Surrogate-model predictions

Calculations on Fm-3m ScSb(100) on P-3m1 SrZn2P2(10-11) with ML-estimated r2SCAN+rVV10 (remark: this method failed a lab check: work of separation) yield a work per unit area to separate the interface into two free surfaces of 0.78 J/m^2.

Calculations on R-3m PtTe(0001) on Pbcn V2C(010) with ML-estimated r2SCAN+rVV10 yield a work per unit area to separate the interface into two free surfaces of 2.01 J/m^2.

Calculations on VNi3(001) (I4/mmm)/ThCu2P2(0001) (P-3m1) with ML-estimated r2SCAN+rVV10 (remark: this method failed a lab check: work of separation) yield a work per unit area to separate the interface into two free surfaces of 2.91 J/m^2.

With ML-estimated r2SCAN+rVV10, we obtain for Pd(100) (Fm-3m)/Ba3W2O9(01-12) (R-3c) (remark: this method failed a lab check: work of separation) a work per unit area to separate the interface into two free surfaces of 0.79 J/m^2.

With ML-estimated r2SCAN+rVV10, we obtain for Na(110) (Im-3m)/MgMoN2(10-10) (P6_3/mmc) (remark: this method failed a lab check: work of separation) a work per unit area to separate the interface into two free surfaces of 0.94 J/m^2.

Calculations on TiRe(111) (Pm-3m)/LaNi2(100) (Fd-3m) with ML-estimated r2SCAN+rVV10 yield a work per unit area to separate the interface into two free surfaces of 4.03 J/m^2.

Calculations on LuN(100) (Fm-3m)/SrO(100) (Fm-3m) with ML-estimated r2SCAN+rVV10 yield a work per unit area to separate the interface into two free surfaces of 0.55 J/m^2.

Calculations on RhSi(110) (P2_13)/Tl(10-10) (P6_3/mmc) with ML-estimated r2SCAN+rVV10 yield a work per unit area to separate the interface into two free surfaces of 1.32 J/m^2.

Calculations on R-3m Bi4Se3(0001) on P-3m1 Sc2C(0001) with ML-estimated r2SCAN+rVV10 yield a work per unit area to separate the interface into two free surfaces of 2.69 J/m^2.

With ML-estimated r2SCAN+rVV10, we obtain for GeS(001) (Pnma)/CsBr(110) (Pm-3m) a work per unit area to separate the interface into two free surfaces of 0.25 J/m^2.

Calculations on NdPt2(100) (Fd-3m)/Pd7Se4(010) (P2_12_12) with ML-estimated r2SCAN+rVV10 yield a work per unit area to separate the interface into two free surfaces of 2.92 J/m^2.

Calculations on Cu2HgSiSe4(010) (Pmn2_1)/SrTiN2(001) (P4/nmm) with ML-estimated r2SCAN+rVV10 yield a work per unit area to separate the interface into two free surfaces of 0.63 J/m^2.

Calculations on Pd16S7(110) (I-43m)/Cu(100) (Fm-3m) with ML-estimated r2SCAN+rVV10 yield a work per unit area to separate the interface into two free surfaces of 2.97 J/m^2.

With ML-estimated r2SCAN+rVV10, we obtain for Ba2OTe(001) (P4/nmm)/MoS2(0001) (P6_3/mmc) a work per unit area to separate the interface into two free surfaces of 0.36 J/m^2.

With ML-estimated r2SCAN+rVV10, we obtain for Im-3m Mo(110) on Fd-3m LaMg2(110) a work per unit area to separate the interface into two free surfaces of 2.85 J/m^2.

With ML-estimated r2SCAN+rVV10, we obtain for Mo3Ge(100) (Pm-3n)/Sb2TeSe2(0001) (R3m) (remark: this method failed a lab check: work of separation) a work per unit area to separate the interface into two free surfaces of 2.27 J/m^2.

Calculations on Ag(110) (Fm-3m)/Ta(100) (Im-3m) with ML-estimated r2SCAN+rVV10 yield a work per unit area to separate the interface into two free surfaces of 3.24 J/m^2.

With ML-estimated r2SCAN+rVV10, we obtain for Ti2O(10-10) (P-3m1)/Co2MnSi(211) (Fm-3m) a work per unit area to separate the interface into two free surfaces of 4.3 J/m^2.

Calculations on P63/mmc AuSn(0001) on I4/mmm MoSi2(110) with ML-estimated r2SCAN+rVV10 yield a work per unit area to separate the interface into two free surfaces of 2.34 J/m^2.

Calculations on Pbcn Mo2C(010) on P4/nmm LiOH(001) with ML-estimated r2SCAN+rVV10 (remark: this method failed a lab check: work of separation) yield a work per unit area to separate the interface into two free surfaces of 0.97 J/m^2.

Calculations on SrIn2O4(001) (Pnma)/AlGaN2(110) (Pmc2_1) [wurtzite (10-10)] with ML-estimated r2SCAN+rVV10 yield a work per unit area to separate the interface into two free surfaces of 2.38 J/m^2.

With ML-estimated r2SCAN+rVV10, we obtain for MgBe2N2(10-11) (P-3m1)/PbS(100) (Fm-3m) a work per unit area to separate the interface into two free surfaces of 0.42 J/m^2.

Calculations on P6/mmm AlB2(0001) on Fm-3m Rb2Te(111) with ML-estimated r2SCAN+rVV10 (remark: this method failed a lab check: work of separation) yield a work per unit area to separate the interface into two free surfaces of 0.37 J/m^2.

Calculations on Y2O3(110) (Ia-3)/GdAlO3(100) (Pnma) with ML-estimated r2SCAN+rVV10 yield a work per unit area to separate the interface into two free surfaces of 2.06 J/m^2.